Learned estimates of DFT results for materials that may not exist (not simulated directly).

[ML-r2SCAN] AgHg₂AlS₄(010) (space group Cm): E_vac − E_VBM = 5.96 eV
[ML-r2SCAN+rVV10] Sn₂Sb₂O₇(010) (space group C2): E_vac − E_VBM = 5.92 eV
[ML-r2SCAN] BaIn₄O₇(311̄) (space group C2/c): E_vac − E_VBM = 5.83 eV
[ML-r2SCAN] Pb₂MgF₆(131) (space group Cmce): E_vac − E_VBM = 7.48 eV
[ML-r2SCAN] Mg₂CdSb₂(130) (space group Cmc2₁): E_vac − E_VBM = 4.42 eV
[ML-r2SCAN] Na₃IrCl₆(100) (space group P2₁/c): E_vac − E_VBM = 5.60 eV
[ML-r2SCAN] Ba₆Gd₂Te₃O₁₈(0001) (space group R3̄m): E_vac − E_VBM = 4.47 eV
[ML-r2SCAN] Ho₃RhSe₆(213̄1) (space group R3̄) (remark: 4f levels left out): E_vac − E_VBM = 5.25 eV